Estimated by a model fitted to DFT

{"compound": "TiSe2(0001)/Ti2Se(010) interface", "method": "surrogate r²SCAN+rVV10", "work of separation (WoS) [J m-2]": 1.7}
{"compound": "LaTaO4(001)/Rb2S(110) interface", "method": "surrogate r²SCAN+rVV10", "work of separation (WoS) [J m-2]": 1}
{"compound": "Pmmn Cu3Al(100) on Fd-3m LiZn(111)", "method": "surrogate r²SCAN+rVV10", "work of separation (WoS) [J m-2]": 1.8}
{"compound": "Pd7Se4(100)/WC(10-11) interface", "method": "surrogate r²SCAN+rVV10", "work of separation (WoS) [J m-2]": 3.1}
{"compound": "R-3m Sb(01-15) on P63mc CdS(11-20)", "method": "surrogate r²SCAN+rVV10", "remark": "this method failed a lab check: work of separation", "work of separation (WoS) [J m-2]": 0.5}
{"compound": "Fm-3m ZrB12(111) on Pm-3m TiRu(110)", "method": "surrogate r²SCAN+rVV10", "work of separation (WoS) [J m-2]": 5.6}
{"compound": "YbPd(110)/LiPb(10-11) interface", "method": "surrogate r²SCAN+rVV10", "work of separation (WoS) [J m-2]": 1.5}
{"compound": "PdSe(100)/TlErS2(0001) interface", "method": "surrogate r²SCAN+rVV10", "work of separation (WoS) [J m-2]": 0.4}
{"compound": "ZnF2(100)/cubic C(100) interface", "method": "surrogate r²SCAN+rVV10", "work of separation (WoS) [J m-2]": 1.6}
{"compound": "NdNbO4(22-1)/NaHoS2(0001) interface", "method": "surrogate r²SCAN+rVV10", "work of separation (WoS) [J m-2]": 0.6}
{"compound": "Ru2B3(10-11)/Nb2C(100) interface", "method": "surrogate r²SCAN+rVV10", "work of separation (WoS) [J m-2]": 4.1}
{"compound": "hexagonal MoTe2(0001)/BaS(100) interface", "method": "surrogate r²SCAN+rVV10", "work of separation (WoS) [J m-2]": 0.4}
{"compound": "RuAl(110) on Zr-ended SrZrO3(101) (orthorhombic perovskite structure)", "method": "surrogate r²SCAN+rVV10", "remark": "this method failed a lab check: a work of adhesion's change between two substrates", "interfacial cleavage energy [J m-2]": 1.5}
{"compound": "Zr(0001)/HfGeO4(112) interface", "method": "surrogate r²SCAN+rVV10", "remark": "this method failed a lab check: a work of adhesion's change between two substrates", "interfacial cleavage energy [J m-2]": 3.5}
{"compound": "P-1 HfZrO4(001) [baddeleyite (001)] on R-3 MgTiO3(01-12)", "method": "surrogate r²SCAN+rVV10", "work of separation (WoS) [J m-2]": 2.7}
{"compound": "Ni(100)/trigonal SiO2(01-11) interface", "method": "surrogate r²SCAN+rVV10", "remark": "this method failed a lab check: work of separation", "work of separation (WoS) [J m-2]": 2}
{"compound": "Fddd TiSi2(111) on Pm-3m CuAu3(110)", "method": "surrogate r²SCAN+rVV10", "work of separation (WoS) [J m-2]": 2.7}
{"compound": "Ga(010) on B-ended TiB2(0001) (aluminium diboride structure)", "method": "surrogate r²SCAN+rVV10", "remark": "this method has passed no lab check, and failed one on pairs that react", "interfacial cleavage energy [J m-2]": 3}
{"compound": "R-3m Bi(01-12) on Pm-3m SmRh(110)", "method": "surrogate r²SCAN+rVV10", "work of separation (WoS) [J m-2]": 1.7}
{"compound": "Cr2AlC(0001)/Ca(111) interface", "method": "surrogate r²SCAN+rVV10", "work of separation (WoS) [J m-2]": 2.5}
{"compound": "P-6m2 WC(10-10) on Pbam Pb3O4(100)", "method": "surrogate r²SCAN+rVV10", "remark": "this method failed a lab check: work of separation", "work of separation (WoS) [J m-2]": 1.6}
{"compound": "Cu(110)/Mg3Nb6O11(11-20) interface", "method": "surrogate r²SCAN+rVV10", "remark": "this method failed a lab check: work of separation", "work of separation (WoS) [J m-2]": 1.5}
{"compound": "Ba(110)/ZnGa2O4(001) interface", "method": "surrogate r²SCAN+rVV10", "remark": "this method failed a lab check: a work of adhesion's change between two substrates", "interfacial cleavage energy [J m-2]": 1.7}
{"compound": "CoSi(110)/RbSmSe2(10-14) interface", "method": "surrogate r²SCAN+rVV10", "remark": "this method failed a lab check: work of separation", "work of separation (WoS) [J m-2]": 0.8}
{"compound": "RuAl(100)/tetragonal YSi2(001) interface", "method": "surrogate r²SCAN+rVV10", "work of separation (WoS) [J m-2]": 5.6}
{"compound": "TaSe3(10-2)/Mo3Ga(100) interface", "method": "surrogate r²SCAN+rVV10", "work of separation (WoS) [J m-2]": 2.2}
{"compound": "Pbam Y4C5(010) on Fm-3m DyH2(111)", "method": "surrogate r²SCAN+rVV10", "work of separation (WoS) [J m-2]": 2.2}
{"compound": "MgB2(10-11)/Mo3B2(201) interface", "method": "surrogate r²SCAN+rVV10", "work of separation (WoS) [J m-2]": 4.2}
{"compound": "Tm(0001)/SrNb4O6(001) interface", "method": "surrogate r²SCAN+rVV10", "work of separation (WoS) [J m-2]": 2.5}
{"compound": "Ta(110)/PdSb2(110) interface", "method": "surrogate r²SCAN+rVV10", "work of separation (WoS) [J m-2]": 3.4}
{"compound": "Co2Al9(101)/Ti2GaN(0001) interface", "method": "surrogate r²SCAN+rVV10", "work of separation (WoS) [J m-2]": 4.3}
{"compound": "RuAl(110) on Sr-ended SrVO3(001) (cubic perovskite structure)", "method": "surrogate r²SCAN+rVV10", "remark": "this method has passed no lab check, and failed one on pairs that react", "interfacial cleavage energy [J m-2]": 1}